{"compound": "tetragonal ordered PbZr0.75Ti0.25O3", "space_group": "I4mm, no. 107", "system": "hydrogen interstitial", "method": "an ML model of the study of a defect (r²SCAN, against HSE06's band edges, with one trapped carrier's self-interaction removed)", "remark": "further charges may be stable", "defect's formation energy in mid-gap, under the growth that favours it [eV]": 0.43}
{"compound": "orthorhombic CdSbS2Br", "space_group": "Pnma, no. 62", "system": "antisite bromine on the sulfur sublattice, under the most favorable growth conditions for the defect", "method": "ML-r²SCAN with HSE06 band edges", "remark": "further charges may be stable", "formation energy with Fermi level in mid gap [eV]": 0.26}